# Estimates from a network trained on simulations for possibly hypothetical materials (not first-principles results)

ML-DFT (r2SCAN) run on Y2HfSnW2O12 (P1) (remark: without LO-TO splitting) finished: top zone-centre optical mode = 867 1/cm
ML-r2SCAN+U run on strontium cobalt tungstate (P-1) (remark: without LO-TO splitting) finished: top zone-centre optical mode = 835 1/cm
ML-DFT (r2SCAN) run on Ra2GdAg5S6 (C2/m) (remark: without LO-TO splitting) finished: top zone-centre optical mode = 320 1/cm
ML-DFT (r2SCAN) run on K3TaNb2B6O18 (Pc) (remark: without LO-TO splitting) finished: top zone-centre optical mode = 1454 1/cm
ML-DFT (r2SCAN) run on Rb2Al4Te4S5 (P63mc) (remark: without LO-TO splitting) finished: top zone-centre optical mode = 517 1/cm
ML-r2SCAN+U run on PbMn2SnO8 (Cmmm) (remark: without LO-TO splitting) finished: top zone-centre optical mode = 745 1/cm
ML-DFT (r2SCAN) run on lithium monoarsenide (P2_1/c) (remark: without LO-TO splitting) finished: top zone-centre optical mode = 325 1/cm
ML-DFT (r2SCAN) run on Ni2CFe (Fm-3m) (remark: without LO-TO splitting) finished: top zone-centre optical mode = 624 1/cm
ML-DFT (r2SCAN) run on Ra2LaBiO6 (R-3) (remark: without LO-TO splitting) finished: top zone-centre optical mode = 657 1/cm
ML-r2SCAN+U run on ZrAs2O6 (Cm) (remark: without LO-TO splitting) finished: top zone-centre optical mode = 938 1/cm
ML-PBEsol+U run on NbVO4 (I4_1md) (remark: without LO-TO splitting) finished: top zone-centre optical mode = 806 1/cm
ML-DFT (r2SCAN) run on CaCd2P2 (P-3m1) (remark: without LO-TO splitting) finished: top zone-centre optical mode = 262 1/cm
ML-r2SCAN0 run on TiTcO4 (P2_1/m) (remark: without LO-TO splitting) finished: top zone-centre optical mode = 817 1/cm
ML-r2SCAN+U run on GdMoO4 (I4_1/amd) (remark: without LO-TO splitting) finished: top zone-centre optical mode = 864 1/cm
ML-DFT (r2SCAN) run on La2SeF4 (P1) (remark: without LO-TO splitting) finished: top zone-centre optical mode = 380 1/cm
ML-r2SCANh run on Au3GaO4 (C2) (remark: without LO-TO splitting) finished: top zone-centre optical mode = 693 1/cm
ML-r2SCANh run on SiGa2O5 (P21/c) (remark: without LO-TO splitting) finished: top zone-centre optical mode = 1099 1/cm
ML-DFT (r2SCAN) run on MgGe2O5 (R-3) (remark: without LO-TO splitting) finished: top zone-centre optical mode = 808 1/cm
ML-r2SCAN0 run on tristrontium aluminate (R3c) (remark: without LO-TO splitting) finished: top zone-centre optical mode = 905 1/cm
ML-hybrid DFT (HSE06) run on GeSiP2As4O13 (P1) (remark: without LO-TO splitting) finished: top zone-centre optical mode = 1228 1/cm
ML-DFT (r2SCAN) run on Pr3WO6(BO3) (P6_3) (remark: without LO-TO splitting) finished: top zone-centre optical mode = 1328 1/cm
ML-DFT (r2SCAN) run on BaMg2Ti2O7 (Imm2) (remark: without LO-TO splitting) finished: top zone-centre optical mode = 748 1/cm
ML-r2SCAN+U run on ZnLuCrO4 (P-1) (remark: without LO-TO splitting) finished: top zone-centre optical mode = 672 1/cm
ML-DFT (r2SCAN) run on PdAl (P6_3/mmc) (remark: without LO-TO splitting) finished: top zone-centre optical mode = 319 1/cm